| compound | space group | system | theory | remark | result |
|---|---|---|---|---|---|
| Ba2LiMn6V5S16 | P21/c | - | ML-r²SCAN | - | effective mass of electrons 8.9 m_e |
| YRh on a Si(110) substrate | - | - | ML-r²SCAN with HSE06 band edges | this method failed a lab check | n-type barrier height 0.42 eV |
| triclinic RbCOBr₄H | P-1, triclinic | (001) surface plane, from the bulk band edges | ML-HSE | - | ionization energy 6.80 eV |
| orthorhombic BaHf₆C₈ | Imm2, orthorhombic | - | ML-r²SCAN+rVV10 | - | B0 169 GPa |
| monoclinic La₄Sc₂O₉ | P2₁/c, monoclinic | - | ML-r²SCAN+rVV10 | - | formation energy from the elements -3.79 eV/atom |
| Ni(001) on B2O3(01−11) (trigonal boria structure) | - | - | ML-r²SCAN+rVV10 | this method failed a lab check | W_sep 0.62 J/m^2 |
| tetragonal KNa₂TiO₄ | I-42m, tetragonal | - | ML-r²SCAN+U | - | effective mass of electrons 5.0 m_e |
| tetragonal CuGa₂AsTe₂ | I-4m2, tetragonal | chromium-for-gallium substitution (CrGa) | ML-r²SCAN+rVV10 with HSE06 band edges | further charges may be stable | charge-state transition level (-/0) referenced to the VBM 0.47 eV |
| monoclinic AcAs₂IrRh | C2/m, monoclinic | - | ML-r²SCAN | - | B0 126 GPa |
| ErCuAs2 | P4/nmm | Cu and Er on each other's sites, charge: 0 | ML-r²SCAN | - | energy cost of swapping two nearby atoms 3.47 eV |
| orthorhombic Cs₂TiO₂S | Cmcm, orthorhombic | - | ML-r²SCAN | - | rigidity modulus 15.5 GPa |
| trigonal InTaWAsSe₂ | P3m1, trigonal | - | ML-HSE | - | predicted energy band gap 0.00 eV |